At the ML-RPBE level, hexagonal BaLaGe6(10-10) surface [P-6m2, hexagonal] shows a DFT-RPBE CH3 adsorption energy of 0.85 eV. According to ML-r²SCAN, tetragonal ScPt5As(001) surface [P4/mmm, tetragonal] has an E_ads(O) from r2SCAN of 1.40 eV.